These calculated values have been blurred a little, so none is exact.

Here the interfacial work of separation for Mo5Si3(100) (I4/mcm)/4H SiC(10-10) (remark: this method failed a lab check: work of separation) is given by approximate r2SCAN+rVV10 as 3.51 J/m^2.
In the case of Na migration by the interstitial mechanism in HfZrO4 (Pc, ordered ferroelectric, charge +1), the upper bound on the 3D migration barrier from approximate DFT (r2SCAN) is 2.88 eV.
Evaluating the migration barrier for 3D percolation for V_Si-mediated Ge_Si diffusion in diamond-cubic silicon (q=0) with approximate DFT (r2SCAN) gives 0.35 eV.
Within approximate DFT (r2SCAN), the energy of segregation per defect for a 2-fold supercell of the Σ5(210) iridium grain boundary with phosphorus and boron co-segregated to interstitial sites 1 and 2 respectively comes to about -1.5 eV.
The predicted E_bind for neutral defects (energy cost of separating the pair) for Li on Mg's site next to Ti on Mg's site in MgO (Fm-3m), using approximate hybrid DFT (HSE06), is about 5.15 eV.
If approximate DFT (r2SCAN) is used for S in place of Ge or Si at the interface of Si0.75Ge0.25 on Si(110) (1.19×10¹⁴ per cm²) (remark: the alloy is an ordered stand-in), the resulting energy change on moving the impurity from the main interface site to a lattice site in the fifth silicon atomic layer is 0.09 eV.
With the approximate DFT (r2SCAN) functional, the work of separation W_sep without relaxation for Al3Ti deposited on a-SiO2 (remark: a learned potential made the glass) works out to 0.7 J/m^2.
As for Sn incorporated on Al or Ga sites at the Al0.25Ga0.75N/GaN(0001) heterojunction interface (areal density 0.95 × 10¹⁴ cm⁻²), the energy to transfer the dopant from the Al0.25Ga0.75N interior to the interface with approximate DFT (r2SCAN) comes out at -0.07 eV.
What does approximate DFT (r2SCAN) give for the energy to transfer the dopant from the GaAs interior to the interface of Sb in place of As at the interface of Al0.25Ga0.75As on GaAs(001) (1.56×10¹⁴ per cm²)? about 0.0 eV.
Approximate r2SCAN (Ansatz, unrelaxed, k points: 4, spin orbit: False) | sample 4 of the Si/amorphous Hf0.50Si0.50 junction with Si replaced by B at site 1 of the film (neighbour shell of 3 Hf and 3 Si) | energy change on segregation from the bulk | about -1.02 eV
For the formation energy ΔE_f per vacancy of V_Ta-mediated Zn_Ta diffusion in bcc tantalum metal, approximate DFT (r2SCAN) yields about 2.81 eV.
The approximate r2SCAN with hybrid band edges data give the conduction-edge offset (insulator relative to the semiconductor) for 4H-SiC with an a-Ge0.9Ga0.1O1.95 overlayer (remark: a learned potential made the glass; this method failed a lab check: barrier for electrons) as about -0.3 eV.
The entry for Ga_Si at the a-Ti0.50Si0.50/Si contact (sample 15, plane 1, site 3, neighbours: 2 Ti, 3 Si) records the approximate HSE06 + SOC energy change on segregation from the bulk as about -1.2 eV.
For P migration by the interstitial mechanism in GaN (P63mc, wurtzite, charge -1) (remark: In r2SCAN a form with the displaced host atom further from the guest, or the host further rearranged, lies up to 0.5 eV below the lowest compact form), the approximate DFT (r2SCAN) migration barrier within the (0 0 1) plane is 1.36 eV.
Evaluating the CBM of the top layer relative to the bottom layer for the PtTeSe/Mo0.75W0.25Te2 vdW heterojunction with approximate r2SCAN+rVV10 with HSE06 band edges gives -0.37 eV.
